Q: What does ML-r²SCAN give for (SiO2)0.63(ZrO2)0.23(HfO2)0.14 glass (remark: a learned potential made the glass)?
A: The static dielectric constant is 8.

Task: estimate the ML-r2SCAN+rVV10 result for Pnnm CuSe2(001) on P-3c1 Mg4Nb2O9(0001) (remark: this method failed a lab check).
Answer: work of separation 0.5 J/m²